{"compound": "monolayer arsenene on Ta(110)", "method": "ML-r2SCAN+rVV10 with HSE06 band edges", "remark": "this method failed a lab check", "n-type Schottky barrier [eV]": 0.96}
{"compound": "interface between Pd(001) and wurtzite-type BeO(11−20)", "method": "ML-r2SCAN+rVV10 with HSE06 band edges", "n-type Schottky barrier [eV]": 5.65}
{"compound": "Ti2Zn2As3N", "space_group": "C2, No. 5", "method": "ML-r2SCAN+rVV10", "shear modulus [GPa]": 36.2}
{"compound": "amorphous Sn49Zn36Co15 oxide", "method": "ML-r2SCAN", "remark": "a learned potential made the glass", "ε_s": 14.5}